Output of a DFT surrogate:

Task: estimate the ML-r2SCAN+rVV10 with HSE06 band edges result for antisite tellurium on the selenium sublattice in BeCu$_2$GeSeTe$_3$ [#8] (defect formation energy minimized over growth conditions) (remark: further charges may be stable).
Answer: formation energy with Fermi level in mid gap -0.02 eV

Q: What does ML-r2SCAN+rVV10 with HSE06 band edges give for yttrium orthovanadate (110) with a scandium(0001) overlayer?
A: The electron barrier is 0.33 eV.

Task: estimate the ML-DFT-r2SCAN result for the amorphous SiO$_2$/HfO$_2$ interface modified by an oxide layer of 75 at.% Ta and 25 at.% Yb on a cation basis (remark: a learned potential made the glass; this method failed a lab check; the HfO2 is largely crystalline).
Answer: threshold shift -0.117 V

Task: estimate the ML-r2SCAN+rVV10 result for amorphous Sn40In30Sr17Ga13 oxide (remark: a learned potential made the glass).
Answer: Young's modulus 102 GPa

Task: estimate the ML-r2SCAN+rVV10 result for Be$_{28}$Li$_3$NbSe$_{32}$ [#111].
Answer: predicted band gap 1.29 eV

Task: estimate the ML-HSE06 + spin-orbit coupling result for the In$_{0.375}$Al$_{0.625}$As$_{0.4375}$Sb$_{0.5625}$/Cd$_{0.1875}$Mg$_{0.8125}$S$_{0.75}$Te$_{0.25}$ heterojunction, (001) orientation, at the in-plane lattice constant of InP (remark: this method failed a lab check).
Answer: electron barrier from the first layer into the second -0.16 eV

Task: estimate the ML-DFT-r2SCAN result for crystalline ReWN$_2$ on a zirconia substrate (remark: a learned potential made the glass).
Answer: unrelaxed work of separation 1.95 J/m²

Task: estimate the ML-HSE06 + spin-orbit coupling result for the GaAs$_{0.375}$Sb$_{0.625}$/Al$_{0.75}$Ga$_{0.25}$Sb heterojunction, (001) orientation, at the in-plane lattice constant of InP (remark: this method failed a lab check).
Answer: electron barrier from the first layer into the second 0.30 eV